Approximate values: calculated results with some random noise added.

[approximate HSE06] The binding energy (positive if they attract) (N_O(+5) + Ti_Hf(0) → N_O–Ti_Hf(+5)) for N at the O position paired with Ti at the Hf position in ordered Hf0.5Zr0.5O2 (Pc, ordered alloy structure) (remark: the host may rearrange around N_O–Ti_Hf(+5); the host may rearrange around N_O(+5); N_O(+5) may not be converged) is 1.73 eV.
Next is a silicon divacancy in 3C-SiC (remark: v_Si–v_Si(-2) can rearrange into a lower defect; v_Si can rearrange into a lower defect), where approximate HSE06 puts the binding energy (positive if they attract) (Fermi level at the conduction band's bottom) at -0.89 eV.
Applied to Hf at the La position paired with Si at the La position in hexagonal La2O3 (P-3m1), approximate HSE06 gives the binding energy (positive if they attract) (Hf_La(+1) + Si_La(+1) → Hf_La–Si_La(+2)) as 0.5 eV.
Property: binding energy (positive if they attract) (Fermi level at the valence band's top); system: As at the Si position paired with B at the Si position in alpha-quartz SiO2 (P3_221); approximate HSE06 value: 0.15 eV.
Note on Li at the Ga position paired with Zn at the Ga position in monoclinic Ga2O3 (remark: the host may rearrange around Li_Ga–Zn_Ga(+1)): binding energy (positive if they attract) (Li_Ga(+1) + Zn_Ga(0) → Li_Ga–Zn_Ga(+1)) with approximate r2SCAN is 0.18 eV.
Q: What is the approximate HSE06 binding energy (positive if they attract) (Fermi level at the valence band's top) for C at the Ga position paired with a N self-interstitial in hexagonal GaN? A: about 1.57 eV.
Approximate HSE06 binding energy (positive if they attract) (v_Te(0) + v_Te(+2) → v_Te–v_Te(+2)) for a vacancy of Te next to a vacancy of Te in zinc-blende CdTe (F-43m): about 0.64 eV.
Estimated binding energy (positive if they attract) (Sr_La(-1) + Sr_La(-1) → Sr_La–Sr_La(-2)) for Sr at the La position paired with Sr at the La position in rhombohedral LaAlO3 (approximate r2SCAN): -0.5 eV.
For the binding energy (positive if they attract) (Fermi level at the conduction band's bottom) of F on O's site next to N on O's site in bixbyite In2O3 (Ia-3), approximate HSE06 yields about 0.71 eV.
Here the binding energy (positive if they attract) (C_N(-1) + Zr_Al(+1) → C_N–Zr_Al(0)) for C at the N position paired with Zr at the Al position in wurtzite AlN is given by approximate HSE06 as about 1.1 eV.
